# Learned estimates of DFT results for materials that may not exist

- HfVNiBO8 (P1): ML-r2SCAN+U effective mass of a hole (m*$_h$) 4.9 mₑ